Formula & Space group & Theory & Remark & Result \\
\hline
P63/mmc MoSe2(0001) on P21/c La2SiO5(100) & - & ML-r2SCAN+rVV10 with HSE06 band edges & - & VBO (MoSe$_{2}$ relative to La$_{2}$SiO$_{5}$) 1.0 eV \\
hexagonal Hf$_{2}$SiGa$_{3}$(0001) & P6$_{3}$/mmc & ML-DFT-r2SCAN & - & WF 4.2 eV \\
rhombohedral Ru$_{5}$Rh$_{4}$ & R$\bar{3}$m & ML-r2SCAN+rVV10 & - & estimated bandgap 0.0 eV \\
tetragonal ZnSiAs$_{2}$(110)/cubic AlSb(110) stack, fit 2 & - & ML-r2SCAN+rVV10 with HSE06 band edges & - & VBO (ZnSiAs$_{2}$ relative to AlSb) 0.0 eV \\
non-crystalline silicon phosphorus hafnium tungsten oxynitride (P/(Si+P+Hf+W) = 0.3, Hf/(Si+P+Hf+W) = 0.26, W/(Si+P+Hf+W) = 0.11, N/(N+O) = 0.44) & - & ML-r2SCAN with HSE06's shift & a learned potential made the glass; this method failed a lab check & estimated Tauc-plot optical bandgap 3.8 eV \\
YAg2Ge & P4/mmm & ML-DFT-r2SCAN & - & plasma energy 5.1 eV \\
MoTe$_{2}$ monolayer in contact with Zn(10$\bar{1}$0) & - & ML-r2SCAN+rVV10 & - & energy per unit area to separate the interface into unrelaxed slabs 0.4 J/m² \\
non-crystalline Ge$_{0.25}$Te$_{0.32}$Se$_{0.43}$ & - & ML-r2SCAN+rVV10 & a learned potential made the glass & formation energy per atom -0.1 eV atom⁻¹ \\